In0.375Ga0.625As0.125Sb0.875/AlAs0.1875Sb0.8125 on AlAs0.1875Sb0.8125(110) by ML-HSE06 + SOC (remark: this method failed a lab check) -> band offset VBM(In0.375Ga0.625As0.125Sb0.875) − VBM(AlAs0.1875Sb0.8125) 0.64 eV
AlAs0.5P0.5/Ge on GaAs(110) by ML-HSE06 + SOC (remark: this method failed a lab check) -> band offset VBM(AlAs0.5P0.5) − VBM(Ge) -1.43 eV
junction between GaAs and Hg0.25Zn0.5Cd0.25S (substrate: InP(001)) by ML-HSE06 + SOC (remark: this method failed a lab check) -> band offset VBM(GaAs) − VBM(Hg0.25Zn0.5Cd0.25S) 1.10 eV
Al0.875Ga0.125N/In0.1875Al0.5Ga0.3125N on ZnO(10−10) by ML-HSE06 + SOC (remark: this method failed a lab check) -> band offset VBM(Al0.875Ga0.125N) − VBM(In0.1875Al0.5Ga0.3125N) -0.30 eV
Al0.3125Ga0.6875N/In0.25Ga0.75N on GaN(0001) by ML-HSE06 + SOC (remark: this method failed a lab check) -> band offset VBM(Al0.3125Ga0.6875N) − VBM(In0.25Ga0.75N) -0.50 eV
CdSe/InAs on CdSe(001) by ML-HSE06 + SOC (remark: this method failed a lab check) -> band offset VBM(CdSe) − VBM(InAs) -0.77 eV
junction between In0.625Al0.25Ga0.125As and AlxGa1−xSb (x = 0.1875) (substrate: In0.375Al0.625As(001)) by ML-HSE06 + SOC (remark: this method failed a lab check) -> band offset VBM(In0.625Al0.25Ga0.125As) − VBM(Al0.1875Ga0.8125Sb) -0.91 eV
junction between In0.25Al0.375Ga0.375N and MgxZn1−xO (x = 0.0625) (substrate: GaN(0001)) by ML-HSE06 + SOC (remark: this method failed a lab check) -> band offset VBM(In0.25Al0.375Ga0.375N) − VBM(Mg0.0625Zn0.9375O) -0.05 eV
junction between In0.1875Al0.0625Ga0.75N and GaN (substrate: GaN(0001)) by ML-HSE06 + SOC (remark: this method failed a lab check) -> band offset VBM(In0.1875Al0.0625Ga0.75N) − VBM(GaN) 0.19 eV
Al0.875Ga0.125Sb/InAs on In0.6875Al0.3125As(110) by ML-HSE06 + SOC (remark: this method failed a lab check) -> band offset VBM(Al0.875Ga0.125Sb) − VBM(InAs) 0.35 eV
junction between AlAs1−xPx (x = 0.625) and AlxGa1−xAs (x = 0.0625) (substrate: GaAs(001)) by ML-HSE06 + SOC (remark: this method failed a lab check) -> band offset VBM(AlAs0.375P0.625) − VBM(Al0.0625Ga0.9375As) -0.75 eV
junction between InP and In0.125Al0.125Ga0.75As0.5Sb0.5 (substrate: GaSb(001)) by ML-HSE06 + SOC (remark: this method failed a lab check) -> band offset VBM(InP) − VBM(In0.125Al0.125Ga0.75As0.5Sb0.5) -0.62 eV
Si0.8125Ge0.0625Sn0.125/Al0.75Ga0.25As on In0.25Ga0.75As(001) by ML-HSE06 + SOC (remark: this method failed a lab check) -> band offset VBM(Si0.8125Ge0.0625Sn0.125) − VBM(Al0.75Ga0.25As) 0.51 eV
junction between Si0.1875Ge0.78125Sn0.03125 and Ge (substrate: MgS(110)) by ML-HSE06 + SOC (remark: this method failed a lab check) -> band offset VBM(Si0.1875Ge0.78125Sn0.03125) − VBM(Ge) -0.08 eV
Al0.5Ga0.5N/In0.25Al0.4375Ga0.3125N on ZnO(0001) by ML-HSE06 + SOC (remark: this method failed a lab check) -> band offset VBM(Al0.5Ga0.5N) − VBM(In0.25Al0.4375Ga0.3125N) -0.17 eV
junction between InxAl1−xAs (x = 0.4375) and Al0.625Ga0.375As0.125Sb0.875 (substrate: GaSb(001)) by ML-HSE06 + SOC (remark: this method failed a lab check) -> band offset VBM(In0.4375Al0.5625As) − VBM(Al0.625Ga0.375As0.125Sb0.875) -0.41 eV
junction between InP and GaP (substrate: InP(001)) by ML-HSE06 + SOC (remark: this method failed a lab check) -> band offset VBM(InP) − VBM(GaP) -0.38 eV
junction between InP and MgS1−xSex (x = 0.5625) (substrate: GaSb(001)) by ML-HSE06 + SOC (remark: this method failed a lab check) -> band offset VBM(InP) − VBM(MgS0.4375Se0.5625) 1.42 eV
junction between GaAs1−xPx (x = 0.9375) and AlAs1−xPx (x = 0.25) (substrate: GaAs(110)) by ML-HSE06 + SOC (remark: this method failed a lab check) -> band offset VBM(GaAs0.0625P0.9375) − VBM(AlAs0.75P0.25) 0.36 eV
junction between InxGa1−xSb (x = 0.25) and InAs (substrate: AlSb(110)) by ML-HSE06 + SOC (remark: this method failed a lab check) -> band offset VBM(In0.25Ga0.75Sb) − VBM(InAs) 0.62 eV
junction between In0.3125Ga0.6875As0.125Sb0.875 and In0.5625Ga0.4375As0.3125Sb0.6875 (substrate: In0.75Al0.25As(001)) by ML-HSE06 + SOC (remark: this method failed a lab check) -> band offset VBM(In0.3125Ga0.6875As0.125Sb0.875) − VBM(In0.5625Ga0.4375As0.3125Sb0.6875) 0.08 eV
junction between InxAl1−xAs (x = 0.625) and InxAl1−xP (x = 0.8125) (substrate: MgS0.5Se0.5(110)) by ML-HSE06 + SOC (remark: this method failed a lab check) -> band offset VBM(In0.625Al0.375As) − VBM(In0.8125Al0.1875P) 0.51 eV
junction between InxGa1−xSb (x = 0.4375) and Al0.1875Ga0.8125As0.25P0.75 (substrate: InP(001)) by ML-HSE06 + SOC (remark: this method failed a lab check) -> band offset VBM(In0.4375Ga0.5625Sb) − VBM(Al0.1875Ga0.8125As0.25P0.75) 1.06 eV
junction between ZnxCd1−xSe (x = 0.3125) and GaAs1−xSbx (x = 0.1875) (substrate: Zn0.375Cd0.625Se(001)) by ML-HSE06 + SOC (remark: this method failed a lab check) -> band offset VBM(Zn0.3125Cd0.6875Se) − VBM(GaAs0.8125Sb0.1875) -1.10 eV
junction between AlxGa1−xSb (x = 0.5) and AlxGa1−xSb (x = 0.375) (substrate: In0.0625Ga0.9375Sb(001)) by ML-HSE06 + SOC (remark: this method failed a lab check) -> band offset VBM(Al0.5Ga0.5Sb) − VBM(Al0.375Ga0.625Sb) -0.06 eV
In0.3125Ga0.6875As0.625P0.375/GaAs0.125P0.625Sb0.25 on AlP(001) by ML-HSE06 + SOC (remark: this method failed a lab check) -> band offset VBM(In0.3125Ga0.6875As0.625P0.375) − VBM(GaAs0.125P0.625Sb0.25) -0.21 eV
junction between GaAs1−xSbx (x = 0.4375) and InAs1−xPx (x = 0.9375) (substrate: InP(001)) by ML-HSE06 + SOC (remark: this method failed a lab check) -> band offset VBM(GaAs0.5625Sb0.4375) − VBM(InAs0.0625P0.9375) 0.74 eV
junction between Si1−xGex (x = 0.90625) and Si (substrate: Si0.5Ge0.5(001)) by ML-HSE06 + SOC (remark: this method failed a lab check) -> band offset VBM(Si0.09375Ge0.90625) − VBM(Si) 0.70 eV
junction between Al0.875Ga0.125As0.75P0.25 and GaAs1−xSbx (x = 0.1875) (substrate: InAs(001)) by ML-HSE06 + SOC (remark: this method failed a lab check) -> band offset VBM(Al0.875Ga0.125As0.75P0.25) − VBM(GaAs0.8125Sb0.1875) -0.58 eV
junction between CdS1−xSex (x = 0.3125) and In0.4375Al0.5625As0.75P0.25 (substrate: InP(001)) by ML-HSE06 + SOC (remark: this method failed a lab check) -> band offset VBM(CdS0.6875Se0.3125) − VBM(In0.4375Al0.5625As0.75P0.25) -0.83 eV
junction between In0.1875Al0.125Ga0.6875N and InxAl1−xN (x = 0.0625) (substrate: AlN(0001)) by ML-HSE06 + SOC (remark: this method failed a lab check) -> band offset VBM(In0.1875Al0.125Ga0.6875N) − VBM(In0.0625Al0.9375N) 0.88 eV
In0.5Al0.0625Ga0.4375As/ZnSe0.625Te0.375 on InP(001) by ML-HSE06 + SOC (remark: this method failed a lab check) -> band offset VBM(In0.5Al0.0625Ga0.4375As) − VBM(ZnSe0.625Te0.375) 0.37 eV